{"compound": "Pu2Si2O7", "space_group": "C2/m", "system": "neutral O vacancy, O-rich", "method": "ML-r²SCAN", "energy of formation [eV]": 5.9}
{"compound": "SiF4", "space_group": "C2/c", "method": "ML-r2SCAN+rVV10", "estimated band gap [eV]": 7.7}
{"compound": "CaTi2SnO6", "space_group": "Amm2", "method": "ML-GGA-PBEsol", "estimated band gap [eV]": 1.6}
{"compound": "gallium oxide (100) (C2/m) grown on neodymium monoselenide (100) (Fm3̄m)", "method": "ML-r2SCAN+rVV10", "remark": "this method failed a lab check", "work of separation (WoS) [J m⁻²]": 1.1}
{"compound": "Cu1 Hf1 O6 Te1", "space_group": "P312", "method": "ML-r²SCAN", "estimated band gap [eV]": 0.8}
{"compound": "NbF4", "space_group": "I4/mmm", "system": "(001) surface", "method": "ML-RPBE", "RPBE ΔE_ads(*Cl) [eV]": -0.1}
{"compound": "VCo2O6", "space_group": "P42/mnm", "system": "(101) surface", "method": "ML-r²SCAN", "surface energy γ [J m⁻²]": 1.1}
{"compound": "Al1 Cu1 Ga14 O24", "space_group": "P1", "method": "ML-r²SCAN", "B0 [GPa]": 200}
{"compound": "Pt5AlSi", "space_group": "P4/mmm", "system": "(100) surface", "method": "ML-r²SCAN", "surface energy γ [J m⁻²]": 2.1}
{"compound": "Sb₂₉W₆Te₄₄S₂₁ glass", "method": "ML-r2SCAN+rVV10", "remark": "a learned potential made the glass", "Young's modulus of elasticity [GPa]": 21}
{"compound": "sodium (110) on a ditungsten carbide (111) (ζ-Fe2N type) substrate", "method": "ML-r2SCAN+rVV10", "remark": "this method failed a lab check", "interfacial cleavage energy [J m⁻²]": 1.5}
{"compound": "37.3Al₂O₃-21.4Y₂O₃-41.3TeO₂ glass (mol%)", "method": "an ML model of a learned potential", "mass density ρm [g/cc]": 4.2}
{"compound": "largely disordered Pb₃Zr/a-Al₂O₃ interface", "method": "ML-r²SCAN", "remark": "a learned potential made the glass; this method failed a lab check", "gate electrode EWF [eV]": 3.9}
{"compound": "Cs2NaP3O9", "space_group": "P213", "method": "ML-r²SCAN", "E_f [eV/atom]": -2.4}
{"compound": "Ge₃₃Se₆₇ glass", "method": "ML-r2SCAN+rVV10", "remark": "a learned potential made the glass", "material density [g/cc]": 4.1}
{"compound": "Au6 Ca5 Ir1 Y6", "space_group": "Fm3̄m", "method": "ML-r²SCAN", "shear modulus G [GPa]": 22}